LiTi3S6 (R-3), pair of Li_S and S_Li antisite defects, charge: 0 by ML-r2SCAN+rVV10 -> close anti-site pair energy 2.9 eV
Nb3WOs (R-3m), (0001) surface by ML-r2SCAN meta-GGA -> surface formation energy 3.1 J/m2
NiP2S4 (C2/m), at 300 K by ML-r2SCAN meta-GGA -> isotopically pure lattice thermal conductivity 7 W/(m K)
Ca3MgO4 (Pm) by ML-r2SCAN meta-GGA -> high-frequency relative permittivity 3.4